| crystal | space group | case | method | remark | result |
|---|---|---|---|---|---|
| (10-1)-oriented In4Se3S3 surface | P21 | from the bulk band edges | ML-r²SCAN+rVV10 | - | ionization potential (IP) 6.31 eV |
| Pd9Pb | Cmmm | (131) surface | ML-RPBE | - | ΔE_H (RPBE) -0.47 eV |
| amorphous Sn47W46Ga7 oxide | - | - | ML-r²SCAN+rVV10 | a learned potential made the glass | E-modulus 65 GPa |
| YRhGeO5 | Pbam | O diffusion via vacancies, ion charge: -2, path: the easiest | ML-HSE06 on a learned potential's paths | - | barrier height for migration 0.83 eV |
| Ni (111) on a B-terminated Ta2B (001) substrate | - | - | ML-r²SCAN+rVV10 | this method failed a lab check | work of separation 4.91 J/m^2 |
| amorphous 95.3SiO2·4.7Ta2O5 | - | - | ML-r2SCAN | a learned potential made the glass | estimated E_g including tail states 4.71 eV |
| RaReH9 | P63/mmc | interstitial Ra | ML-r²SCAN with HSE06 band edges | further charges may be stable | (0/+) charge transition level above the VBM 4.53 eV |
| tetragonal YSi2 (001)/orthorhombic Sc2Se3 (111) interface | - | - | ML-r²SCAN+rVV10 with HSE06 band edges | this method failed a lab check | n-SBH 0.31 eV |
| TiO2 (112) [I41/amd] covered by cubic C (111) | - | - | ML-r²SCAN+rVV10 | this method failed a lab check | work of separation 2.53 J/m^2 |
| Y4Be3O9 | R3 | neutral Y vacancy, Y-rich conditions | ML-r2SCAN | - | defect formation energy 13.03 eV |
| Cs2AlCd4Ni4Au4 | P-3m1 | - | ML-r²SCAN+rVV10 | - | ΔH_f -0.16 eV per atom |
| Y6RhFe5 | Immm | - | ML-r2SCAN | - | estimated energy gap 0.00 eV |
| LiCo2Ni2 | P-3m1 | neutral Li vacancy, Li-rich conditions | ML-r2SCAN | - | defect formation energy 1.18 eV |
| rhombohedral SrSn2As2 (0001)/hexagonal BN (0001) interface | - | - | ML-r²SCAN+rVV10 with HSE06 band edges | this method failed a lab check | n-SBH 2.48 eV |
| crystalline AlOs/a-HfO2 interface, with 2 interfacial O atoms per nm² | - | - | ML-r2SCAN | a learned potential made the glass | rigid work of separation 2.91 J/m^2 |
| SrCaF4 | Cmc21 | (061) surface | ML-r²SCAN+rVV10 | - | E_surf 0.65 J/m^2 |
| amorphous 36.7La2O3·20.8Al2O3·33.3SiO2·9.2Ta2O5 | - | - | an ML model of a learned potential | - | volumetric mass density 5.16 g/cm3 |
| amorphous 53.8Sc2O3·46.2TiO2 | - | - | ML-r²SCAN+rVV10 | a learned potential made the glass | E-modulus 135 GPa |
| Hg0.125Mg0.875S0.75Te0.25/InAlSb (In content 6.25%) interface, (001) orientation, at the in-plane lattice constant of Al0.8125Ga0.1875Sb | - | - | ML-HSE06 + SOC | this method failed a lab check | conduction band offset (In0.0625Al0.9375Sb relative to Hg0.125Mg0.875S0.75Te0.25) 0.73 eV |
| amorphous Co77Ti23 | - | - | ML-r2SCAN | a learned potential made the glass; the modulus is about 15% above a fully relaxed glass's | E-modulus 150 GPa |
| AlSb/AlAs0.3125P0.1875Sb0.5 interface, (001) orientation, at the in-plane lattice constant of InP | - | - | ML-HSE06 + SOC | this method failed a lab check | valence band offset (AlSb relative to AlAs0.3125P0.1875Sb0.5) 0.54 eV |
| Al5GaAg51Sn3 | Amm2 | - | ML-r2SCAN | - | bare plasma frequency ω_pl 5.24 eV |
| β-Al0.5In0.25Ga1.25O3/β-(Al0.625Ga0.375)2O3 interface, (010) orientation, at the in-plane lattice constant of β-Al0.5Ga1.5O3 | - | - | an ML model of a dielectric-dependent hybrid + SOC | this method failed a lab check | valence band offset (β-Al0.5In0.25Ga1.25O3 relative to β-Al1.25Ga0.75O3) 0.19 eV |
| P41212 SiO2(100) on P4/nmm LaOF(100) | - | - | ML-r²SCAN+rVV10 with HSE06 band edges | - | valence band offset (SiO2 relative to LaOF) -0.99 eV |